Task: estimate the ML-DFT-r2SCAN result for Ge2 Hf9 P32 Sc12 in Amm2, orthorhombic.
Answer: heat of formation with spin-orbit effects included -1.15 eV atom⁻¹